Machine-learning estimates, not calculations

I4/mcm W5Si3(101) on P4/mbm Ta3B2(100)
functional: estimated r2SCAN+rVV10
ideal work of separation: 5.07 J m⁻²

P6222 NbSi2(0001) on Fd-3m SrPd2(111)
functional: estimated r2SCAN+rVV10
ideal work of separation: 2.41 J m⁻²

LiAlSi(110) [F-43m]/ZnSe(110) [F-43m]
functional: estimated r2SCAN+rVV10
ideal work of separation: 1.58 J m⁻²

CoPt(100) [P4/mmm]/Bi3Se4(0001) [R-3m]
functional: estimated r2SCAN+rVV10
ideal work of separation: 2.19 J m⁻²

P-1 CaGe2O5(10-1) on I4/mmm Sr2ZnN2(001)
functional: estimated r2SCAN+rVV10
ideal work of separation: 0.89 J m⁻²

CoAl(110) on LaInO3(100) (orthorhombic perovskite structure)
functional: estimated r2SCAN+rVV10
remark: this method failed a lab check: a work of adhesion's change between two substrates
ideal work of separation: 2.08 J m⁻²

PrCd(111) [Pm-3m]/Cu3Au(111) [Pm-3m]
functional: estimated r2SCAN+rVV10
ideal work of separation: 2.38 J m⁻²

CuBS2(101) [I-42d]/MnS(100) [Fm-3m]
functional: estimated r2SCAN+rVV10
ideal work of separation: 0.71 J m⁻²

R-3 MnTiO3(0001) on Fd-3m C(111)
functional: estimated r2SCAN+rVV10
ideal work of separation: 1.35 J m⁻²

P-31m Ta2N(11-2-1) on P6/mmm BaAg5(10-10)
functional: estimated r2SCAN+rVV10
ideal work of separation: 2.28 J m⁻²

interface between Ta(110) and C-terminated Ti3AlC(001) (antiperovskite structure)
functional: estimated r2SCAN+rVV10
remark: this method has passed no lab check, and failed one on pairs that react
ideal work of separation: 4.2 J m⁻²

Fm-3m Pd(111) on P6/mmm YCu5(11-21)
functional: estimated r2SCAN+rVV10
ideal work of separation: 4.06 J m⁻²

Cr3Si(100) [Pm-3n]/NdHg(111) [Pm-3m]
functional: estimated r2SCAN+rVV10
ideal work of separation: 2.89 J m⁻²

Ti3AlN(111) [Pm-3m]/FeNi3(111) [Pm-3m]
functional: estimated r2SCAN+rVV10
ideal work of separation: 4.85 J m⁻²

W2B(211) [I4/mcm]/Fe(100) [Im-3m]
functional: estimated r2SCAN+rVV10
ideal work of separation: 4.82 J m⁻²

Na(111) [Im-3m]/TaON(100) [P2_1/c]
functional: estimated r2SCAN+rVV10
remark: this method failed a lab check: work of separation
ideal work of separation: 1.24 J m⁻²

TiSi2(001) [Fddd]/YMg(111) [Pm-3m]
functional: estimated r2SCAN+rVV10
ideal work of separation: 2.43 J m⁻²

R-3m Y2C(10-14) on P21/m Zn3Mo2O9(001)
functional: estimated r2SCAN+rVV10
remark: this method failed a lab check: work of separation
ideal work of separation: 2.81 J m⁻²

CoGa3(001) [P4_2/mnm]/IrGe4(10-11) [P3_121]
functional: estimated r2SCAN+rVV10
ideal work of separation: 2.42 J m⁻²

InBi(001) [P4/nmm]/IrGe(101) [Pnma]
functional: estimated r2SCAN+rVV10
ideal work of separation: 1.2 J m⁻²

LaRh(010) [Cmcm]/Os(10-10) [P6_3/mmc]
functional: estimated r2SCAN+rVV10
ideal work of separation: 3.29 J m⁻²

Fm-3m Rh(100) on Fm-3m RbCl(100)
functional: estimated r2SCAN+rVV10
remark: this method failed a lab check: work of separation
ideal work of separation: 0.48 J m⁻²

YbPd(110) [Pm-3m]/Nb2B3(010) [Cmcm]
functional: estimated r2SCAN+rVV10
ideal work of separation: 2.61 J m⁻²

Fm-3m Cu(110) on P-1 HfZrO4(001) [baddeleyite (001)]
functional: estimated r2SCAN+rVV10
remark: this method failed a lab check: work of separation
ideal work of separation: 1.32 J m⁻²

PrH2(110) [Fm-3m]/MgTe2(110) [Pa-3]
functional: estimated r2SCAN+rVV10
remark: this method failed a lab check: work of separation
ideal work of separation: 1.59 J m⁻²

Ir2Si(100) [Pnma]/In(101) [I4/mmm]
functional: estimated r2SCAN+rVV10
ideal work of separation: 3.35 J m⁻²

Ti(10-10) [P6_3/mmc]/MgBr2(0001) [P-3m1]
functional: estimated r2SCAN+rVV10
remark: this method failed a lab check: work of separation
ideal work of separation: 0.34 J m⁻²

IrGe4(0001) [P3_121]/YSi2(10-11) [P6/mmm]
functional: estimated r2SCAN+rVV10
ideal work of separation: 2.01 J m⁻²

Y5Si3(0001) [P6_3/mcm]/AlSb(111)A [F-43m]
functional: estimated r2SCAN+rVV10
remark: this method failed a lab check: work of separation
ideal work of separation: 2.19 J m⁻²

AlN(11-20) [P6_3mc]/GdTaO4(001) [P2/c]
functional: estimated r2SCAN+rVV10
ideal work of separation: 3.01 J m⁻²

Pm-3m ZrRu(110) on F-43m YPtSb(110)
functional: estimated r2SCAN+rVV10
remark: this method failed a lab check: work of separation
ideal work of separation: 3.34 J m⁻²

ZrB2(10-11) [P6/mmm]/HfRu(100) [Pm-3m]
functional: estimated r2SCAN+rVV10
ideal work of separation: 4.52 J m⁻²